Estimates, from a fitted model

Columns: ML-estimated highest phonon frequency [cm^-1]; ML-estimated bulk modulus [GPa]; ML-estimated polycrystalline Young's modulus [GPa]; ML-estimated melting temperature T_m [kelvins]; ML-estimated volume per atom [Å³]
Ni2As0.8V1.2O7 is 959 110 150 1426 11.26
Ti0.6Zr0.4 is 213 100 100 1700 19.90
RbPtO2 is 700 49 58 1302 19.07
Ti2S3 is 385 90 120 1677 17.55
MnNiO2 (space group R-3m, #166) is 434 160 180 2024 9.96
NaCoIO6 is 785 51 69 820 12.62
Ba2SrTeO6 is 745 110 130 2292 15.84
Sr0.1Ba1.9MgTeO6 is 733 130 190 2025 13.43
Sb2As0.06Te2.94 is 167 35 46 832 31.8
NaVOF4 is 976 22 37 602 13.61
HoTi0.99Hf0.01Si is 314 90 140 2155 20.1
ZnSb2As4 (space group I-42m, #121) is 236 46 67 755 25.3
Rb2NiC2 is 1856 31 37 1062 24.9
BrCl3 is 463 7.0 11 201 28.9
NaSi2Ag3O6 is 1020 80 68 1178 13.27
VO4 (space group C2/c, #15) is 1131 19 32 479 14.59
ZrSe is 221 120 160 2230 19.92
K3Al0.95In0.05P2 is 451 23 27 1064 29.6
Ge0.83O2P0.0062V0.1488 (space group P-3m1, #164) is 1015 80 120 1370 12.29
CeMnO4 is 685 170 180 1871 11.86
MnPdO2 (space group R-3m, #166) is 645 150 140 1783 11.77
K4TcPd2Cl16 is 393 14 16 573 26.7
BrF4Rb is 540 15 18 443 18.88
K2PdN2 is 1064 37 49 898 19.81